Task: estimate the ML-r²SCAN result for C10H10FNO3S (P-1).
Answer: ionic dielectric constant ε_ion 1.02